* SrNiAuBi2 (P21/m): ML-r2SCAN+rVV10 ε_1 at 633 nm 1.1
* Rh5AsP2 (I4/mmm): ML-r²SCAN ε_1 at 633 nm 4.3
* Ba1 Hf3 Ru4 (P4/mmm, no. 123): ML-r²SCAN ε_1 at 633 nm 2.3
* Ir1 Mn5 Ti4 (P4/mmm, no. 123): ML-r²SCAN ε_1 at 633 nm 4.8
* ScTi5C6 (Immm): ML-r²SCAN ε_1 at 633 nm 2.6
* ScV2Al5 (Fmmm): ML-r²SCAN ε_1 at 633 nm 4.4
* Ag5 Au4 Cu2 (Fmmm, no. 69): ML-r²SCAN ε_1 at 633 nm -13.1
* Ca2 Mg2 Ni1 (Immm, no. 71): ML-r²SCAN ε_1 at 633 nm -9.3
* BaRh4Sn6 (I-42m): ML-r²SCAN ε_1 at 633 nm 15.5
* Ga3 In2 (C2/c, no. 15): ML-r²SCAN ε_1 at 633 nm -40.6
* Au1 Ni1 Pd1 V1 (Pmmm, no. 47): ML-r²SCAN ε_1 at 633 nm -3.0
* Ga4 Pd8 Sr1 (I4/mmm, no. 139): ML-r²SCAN ε_1 at 633 nm -5.5
* Cu1 Ga1 Ir1 (P4/nmm, no. 129): ML-r²SCAN ε_1 at 633 nm 0.0
* HfNiZr (Cmcm): ML-r²SCAN ε_1 at 633 nm -3.6
* Cu2 Ga3 Pd1 (Pmc2₁, no. 26): ML-r²SCAN ε_1 at 633 nm -9.6
* As6 C3 Ge2 Y15 Yb4 (Pmmm, no. 47): ML-r²SCAN ε_1 at 633 nm 6.4